Estimated by a model fitted to DFT

compound; symmetry; system; functional; result
rutile SnO2; -; nearest-neighbour configuration of the Mn interstitial and the Cl interstitial; estimated HSE06; binding energy, neutral complex from neutral partners 0.67 eV
bulk 2H-MoS2; -; Re substituting for Mo beside a P atom occupying a Mo site; ML-predicted HSE06; binding energy at E_F = the valence band's top 0.1 eV
4H-SiC; P63mc; substitutional Be on the Si site adjacent to an interstitial N atom; estimated HSE06; binding energy of the complex formed via Be_Si(-1) + N_i(0) → Be_Si–N_i(-1) 2.4 eV
polar orthorhombic HfO2; Pca21; In-on-Hf substitution as a nearest neighbour of the Cu_i defect; estimated HSE06; pair binding energy for a Fermi level at mid-gap 0.4 eV
rock-salt MgO; -; C_O-F_i complex; surrogate HSE06; charge-neutral pair binding energy 3.32 eV
bulk 2H-WSe2; -; nearest-neighbour pair of interstitial Fe and a single N atom replacing Se; ML-estimated HSE06; binding energy in the neutral charge state 1.72 eV
zinc-blende CdTe; F-43m; Cd vacancy paired with a Fe_i interstitial; ML-HSE06; complex binding energy for total charge -1 1 eV
wurtzite AlN; -; Cl_N-O_N pair; ML-estimated HSE06; fixed-charge binding energy for Cl_N(+2) + O_N(+1) → Cl_N–O_N(+3) -0.94 eV
wurtzite GaN; P63mc; Re on Ga's site next to Zn on Ga's site; surrogate HSE06; energy lowering upon pairing, Re_Ga(+2) + Zn_Ga(-1) → Re_Ga–Zn_Ga(+1) 1.06 eV
zinc-blende GaAs; -; nearest-neighbour configuration of In on the Ga sublattice and Sn substituting for Ga; estimated HSE06; binding energy of the complex formed via In_Ga(0) + Sn_Ga(+1) → In_Ga–Sn_Ga(+1) -0.02 eV
zincite (ZnO); -; complex of the C-on-O substitution and Mn at an interstitial site at nearest-neighbour separation; ML-HSE06; binding energy for C_O(-1) + Mn_i(+1) → C_O–Mn_i(0) 1.86 eV
quartz-type GeO2; -; S on O's site next to interstitial Mn; estimated HSE06; binding energy (positive if they attract) (S_O(+1) + Mn_i(+2) → S_O–Mn_i(+3)) -0.88 eV
monoclinic ZrO2; -; nearest-neighbour configuration of a vacant Zr site and B on the Zr sublattice; surrogate HSE06; energy lowering upon pairing, B_Zr(0) + v_Zr(0) → B_Zr–v_Zr(0) 1.16 eV
cubic Y2O3; -; substitutional Na on the Y sublattice next to Sc substituting for Y; ML-predicted HSE06; binding energy (positive if they attract) (between neutral defects) 0.45 eV
diamond cubic Si; Fd-3m; nearest-neighbor pair of a chromium interstitial and platinum on the silicon site; ML-predicted HSE06; neutral complex dissociation energy 1.62 eV
anatase TiO2; -; Fe_i-Mn_i complex; ML-HSE06; binding energy for Fe_i(+1) + Mn_i(0) → Fe_i–Mn_i(+1) 0.26 eV
HfZrO4; Pc; B_Zr-La_Zr pair, an ordered alloy; surrogate HSE06; defect-pair binding energy for B_Zr(-1) + La_Zr(-1) → B_Zr–La_Zr(-2) 0.53 eV
zinc-blende GaP; -; nearest-neighbour pair of a single I atom replacing P and an extra Mn atom between lattice sites; surrogate HSE06; binding energy (positive if they attract) (Fermi level at the conduction band's bottom) 0.56 eV
alpha-quartz SiO2; P3221; nearest-neighbor pair of Y in place of one Si atom and a Be_Si substitution; estimated HSE06; complex binding energy for total charge -2 0.38 eV
zircon, ZrSiO4; -; As on Zr's site next to Fe on Zr's site; surrogate HSE06; equilibrium binding energy at the valence band's top -0.41 eV
tetragonal SrTiO3; I4/mcm; single Mg atom replacing Sr and Al substituting for Ti side by side; surrogate HSE06; E_B (neutral) 0.03 eV
germanium; -; nearest-neighbor pair of fluorine on the germanium site and a boron atom occupying a germanium site; ML-predicted HSE06; charge-conserving binding energy for B_Ge(-1) + F_Ge(+1) → B_Ge–F_Ge(0) 0.45 eV
α-Al2O3; -; nearest-neighbor pair of tin at an aluminum site and cadmium replacing an aluminum atom; surrogate HSE06; binding energy for Cd_Al(-1) + Sn_Al(+1) → Cd_Al–Sn_Al(0) 0.59 eV
β-Ga2O3; C2/m; complex of substitutional indium on the gallium sublattice and substitutional nickel on the gallium sublattice; surrogate HSE06; binding energy (positive if they attract) (In_Ga(0) + Ni_Ga(+1) → In_Ga–Ni_Ga(+1)) -0.02 eV
cubic AlAs; -; Fe on Al's site next to a vacancy of Al; ML-predicted HSE06; defect-pair binding energy for Fe_Al(0) + v_Al(0) → Fe_Al–v_Al(0) 0.31 eV
diamond; -; H_C-P_C complex; surrogate HSE06; charge-conserving binding energy for H_C(-1) + P_C(+1) → H_C–P_C(0) 3.18 eV
cubic CeO2; -; complex of Ge on the Ce sublattice and the Ta_Ce substitutional defect at nearest-neighbour separation; surrogate HSE06; binding energy (positive if they attract) (Ge_Ce(0) + Ta_Ce(+1) → Ge_Ce–Ta_Ce(+1)) 0.42 eV
A-La2O3; -; C_O-O_i complex; ML-predicted HSE06; binding energy (positive if they attract) (C_O(+4) + O_i(-2) → C_O–O_i(+2)) 3.27 eV
bixbyite In2O3; Ia-3; complex of Ba at a site normally held by In and substitutional Be on the In site at nearest-neighbour separation; estimated HSE06; binding energy (positive if they attract) (Fermi level at the host's own trapped hole's level) 1.24 eV
rhombohedral LaAlO3; R-3c; nearest-neighbor pair of a vacancy on the Al site and substitutional Ga on the Al sublattice; ML-HSE06; binding energy (positive if they attract) (Ga_Al(0) + v_Al(+2) → Ga_Al–v_Al(+2)) 0.05 eV
SiGe, ordered as zinc blende (the real alloy is random); -; Au replacing a Si atom paired with Sn substituting for Ge; ML-predicted HSE06; binding energy (positive if they attract) (between neutral defects) 0.2 eV
hafnon, HfSiO4; -; Y in place of one Hf atom beside Mg replacing a Hf atom; ML-estimated HSE06; binding energy (attraction positive) for Mg_Hf(-2) + Y_Hf(-1) → Mg_Hf–Y_Hf(-3) -0.6 eV